A machine-learned model estimated all of the following values to approximate the stated functional; they are not calculations or measurements. Some random noise has been added.

For a system consisting of the NMg2V cluster in α-Ge, the estimated HSE06 hybrid DFT vacancy-dopant cluster binding energy (amount by which the neutral cluster lies below all its isolated neutral parts) is about 3.74 eV.
The estimated r2SCAN meta-GGA number for the segregation energy per atom (most stable interface position minus a position inside the semiconductor) of the B_Si substitutional defect at the plane of contact between Ta2C and Si(100) (remark: an idealized interface) is -0.6 eV.
Next is selenium on the Si sublattice in the interfacial region of Ni2In3/Si(100) (remark: an idealized interface), where estimated r2SCAN meta-GGA puts the interfacial dopant segregation energy at about -1.8 eV.
Note that the estimated r2SCAN meta-GGA separation energy per unit area (after relaxation, impurity kept on the side that minimizes the energy) for Ag(111) on ZrN(001) (rock salt type) with fluorine impurities at 7.6e14 cm⁻² trapped beneath the film (remark: not checked against measurements) is about 0.3 J/m^2.
Modelling the tungsten interstitial at the interface of Si(100) with an overlayer of TiSb (remark: an idealized interface) with estimated r2SCAN meta-GGA, one finds that the segregation energy (best interface site versus semiconductor bulk, negative values favour pile-up) is -2.49 eV.
